{"compound": "ordered Hg0.5Mg0.5S", "space_group": "P-4m2", "system": "substitutional fluorine on the sulfur site (F_S), in the growth that favours it most", "method": "ML-r2SCAN with HSE06 band edges", "remark": "further charges may be stable", "formation energy ΔEf with the Fermi level at the center of the bandgap [eV]": 0.92}
{"compound": "C in Ru at 600 K", "method": "ML-r²SCAN", "grain boundary segregation free energy [eV]": -1.07}
{"compound": "bilayer VRuSe4", "method": "ML-r2SCAN+rVV10", "remark": "this method failed a lab check", "W_sep [J m-2]": 0.376}
{"compound": "silicon barium oxide glass (Ba/(Si+Ba) = 0.08)", "method": "ML-r2SCAN+rVV10", "remark": "a learned potential made the glass", "Young's modulus [GPa]": 62}
{"compound": "MgCTeO6(11-22) surface", "space_group": "P312", "system": "from the bulk band edges", "method": "ML-r²SCAN", "ionisation energy [eV]": 8.24}
{"compound": "platinum iridium sulfide PtIrS4", "space_group": "C2/m", "method": "ML-r2SCAN+D4", "shear modulus G [GPa]": 33.0}
{"compound": "diamond(110) with a V3Si overlayer", "method": "ML-r²SCAN", "interface energy [J m-2]": 3.17}
{"compound": "amorphous Hf0.8B0.2O1.9/4H-SiC heterojunction", "method": "ML-r2SCAN with hybrid band edges", "remark": "a learned potential made the glass; this method failed a lab check", "Ec(insulator) - Ec(semiconductor) [eV]": 1.12}